These calculated values have been blurred a little, so none is exact

CaF2 (Fm-3m), +3 state of interstitially diffusing B, fluorite-type by approximate r2SCAN (remark: 1 of the search's elastic bands or relaxations gave no result, which could hide a lower path) => migration barrier (in all three dimensions) 0.85 eV
alpha-quartz SiO2 (P3221), interstitial H directly beside F at a site normally held by O by approximate HSE06 => pair binding energy (F_O(+1) + H_i(+1) → F_O–H_i(+2)) -0.43 eV
Si-I, S_Si-Te_Si complex by approximate HSE06 => binding energy of the neutral pair 1.78 eV
AlAs, Mg_Al with a neighbouring V_Al, q = -4, zinc-blende by approximate HSE06 (remark: The guest and the vacancy have formal charges of one sign, so they may repel, and be kept together only by the definition; In r2SCAN a form with the empty site further from the guest, or the host further rearranged, lies up to 0.3 eV below the lowest compact form; The r2SCAN search in 216 sites also met a path whose top is at only about 1.5 eV) => migration barrier (in all three dimensions) 1.37 eV
bulk 2H-MoS2, nearest-neighbor pair of interstitial H and Ta in place of one Mo atom by approximate HSE06 => energy gain upon Ta_Mo(-1) + H_i(+1) → Ta_Mo–H_i(0) 0.25 eV
monoclinic HfO2, Sr substituting for Hf as a nearest neighbour of a single Sn atom replacing Hf by approximate HSE06 (remark: some electrons of Sn_Hf–Sr_Hf(-4) may be the host's own) => -2/-4 thermodynamic level (from VBM) 5.2 eV
bixbyite Y2O3, He_i in charge state 0 by approximate r2SCAN => hopping barrier for long-range diffusion (in all three dimensions) 0.53 eV
rock-salt MgO, Na_Mg substitutional defect and N on the O sublattice side by side by approximate HSE06 => complex binding energy, N_O(-1) + Na_Mg(-1) → N_O–Na_Mg(-2) -1.05 eV